Machine-learning estimates for known or invented materials.

monoclinic Ca3Fe2O6 [C2/c, No. 15], (100) surface plane by ML-r²SCAN+U → tensile surface stress τ averaged over in-plane directions 0.6 N/m
orthorhombic CaY4Fe4Ni3Ir6 [Cmcm, No. 63], (100) surface plane by ML-r2SCAN meta-GGA → tensile surface stress τ averaged over in-plane directions 1.6 N/m
monoclinic Y6BSe5 [C2/m, No. 12], (010) surface plane by ML-r²SCAN+rVV10 → tensile surface stress τ averaged over in-plane directions 1.0 N/m
tetragonal ZnCo2As2 [I4/mmm, No. 139], (103) surface plane by ML-r2SCAN meta-GGA → tensile surface stress τ averaged over in-plane directions 1.2 N/m
LaSi2 [R-3m], (10-14) surface by ML-r2SCAN meta-GGA → tensile surface stress τ averaged over in-plane directions 1.2 N/m
trigonal Ca3Zr4O4 [P-3m1, No. 164], (0001) surface plane by ML-r2SCAN meta-GGA → tensile surface stress τ averaged over in-plane directions 0.4 N/m
Sc6S5 [C2/m], (001) surface by ML-r2SCAN meta-GGA → tensile surface stress τ averaged over in-plane directions 0.8 N/m
monoclinic LiMnInS3 [Cm, No. 8], (010) surface plane by ML-r²SCAN+rVV10 → tensile surface stress τ averaged over in-plane directions 0.2 N/m
Pd, (110) surface plane by ML-r2SCAN meta-GGA → tensile surface stress τ averaged over in-plane directions 1.8 N/m
rhombohedral Cu2MnTi3S8 [R-3m, No. 166], (0001) surface plane by ML-r2SCAN meta-GGA → tensile surface stress τ averaged over in-plane directions -0.6 N/m
tetragonal Tl2OsO6 [P42/mnm, No. 136], (001) surface plane by ML-r2SCAN meta-GGA → tensile surface stress τ averaged over in-plane directions 0.3 N/m
tetragonal DyCu2Pd2 [I4/mmm, No. 139], (103) surface plane by ML-r2SCAN meta-GGA → tensile surface stress τ averaged over in-plane directions 1.4 N/m
W(CrO4)F [C2/c], (11-1) surface by ML-r²SCAN+U → tensile surface stress τ averaged over in-plane directions 0.4 N/m
rhombohedral KLuS2 [R-3m, No. 166], (10-14) surface plane by ML-r2SCAN meta-GGA → tensile surface stress τ averaged over in-plane directions 0.7 N/m
monoclinic KGaTeS [Cc, No. 9], (010) surface plane by ML-r²SCAN+rVV10 → tensile surface stress τ averaged over in-plane directions 0.2 N/m
rhombohedral CaAu3Al7 [R-3c, No. 167], (0001) surface plane by ML-r2SCAN meta-GGA → tensile surface stress τ averaged over in-plane directions 0.5 N/m
YNi [Cmcm], (001) surface by ML-r2SCAN meta-GGA → tensile surface stress τ averaged over in-plane directions 1.4 N/m
rhombohedral Hf6MnH14C12O15 [R-3, No. 148], (0001) surface plane by ML-r2SCAN meta-GGA → tensile surface stress τ averaged over in-plane directions 0.5 N/m
rhombohedral NaAlSe2 [R-3m, No. 166], (0001) surface plane by ML-r2SCAN meta-GGA → tensile surface stress τ averaged over in-plane directions -0.4 N/m
hexagonal RbF [P63/mmc, No. 194], (0001) surface plane by ML-r2SCAN meta-GGA → tensile surface stress τ averaged over in-plane directions 0.1 N/m
tetragonal Y5Co2Bi [I4/mcm, No. 140], (101) surface plane by ML-r2SCAN meta-GGA → tensile surface stress τ averaged over in-plane directions 0.7 N/m
trigonal MgHgTe2 [P3m1, No. 156], (11-20) surface plane by ML-r2SCAN meta-GGA → tensile surface stress τ averaged over in-plane directions 0.3 N/m
orthorhombic LaFeS(PS4) [Pnma, No. 62], (101) surface plane by ML-r²SCAN+U → tensile surface stress τ averaged over in-plane directions 0.4 N/m
tetragonal ScMgZr [P4/nmm, No. 129], (001) surface plane by ML-r2SCAN meta-GGA → tensile surface stress τ averaged over in-plane directions 0.9 N/m
orthorhombic Al3Zn3Cu6H2Au14 [Cmm2, No. 35], (001) surface plane by ML-r2SCAN meta-GGA → tensile surface stress τ averaged over in-plane directions 1.3 N/m
tetragonal LaRu2Si2 [I4/mmm, No. 139], (102) surface plane by ML-r2SCAN meta-GGA → tensile surface stress τ averaged over in-plane directions 0.9 N/m
hexagonal Sc4Ni4AsP3 [P63mc, No. 186], (10-10) surface plane by ML-r2SCAN meta-GGA → tensile surface stress τ averaged over in-plane directions 0.8 N/m
rhombohedral LiAgCl2 [R-3m, No. 166], (10-11) surface plane by ML-r²SCAN+rVV10 → tensile surface stress τ averaged over in-plane directions -0.1 N/m
rhombohedral La2PtIn6Si4 [R-3m, No. 166], (02-21) surface plane by ML-r2SCAN meta-GGA → tensile surface stress τ averaged over in-plane directions 1.0 N/m
orthorhombic GdRu [Pnma, No. 62], (031) surface plane by ML-r2SCAN meta-GGA → tensile surface stress τ averaged over in-plane directions 1.5 N/m
tetragonal In2GaP3 [I-4m2, No. 119], (001) surface plane by ML-r²SCAN+rVV10 → tensile surface stress τ averaged over in-plane directions -0.1 N/m
monoclinic Sc6AuS5 [C2/m, No. 12], (10-1) surface plane by ML-r2SCAN meta-GGA → tensile surface stress τ averaged over in-plane directions 1.9 N/m